At the ML-r2SCAN meta-GGA level, YScRuIr [F-43m] shows a theoretical density of 10 g/cm3.
At the ML-r2SCAN meta-GGA level, Sr3Ca3Ga4Si2P4 [P-3m1] shows a theoretical density of 3.6 g/cm3.
At the ML-r2SCAN meta-GGA level, Ca2Zn3Cu2Ge [P-4m2] shows a theoretical density of 5.3 g/cm3.
According to ML-r2SCAN+rVV10, C9Sr8ClN9O6 [P-1] has a theoretical density of 3.7 g/cm3.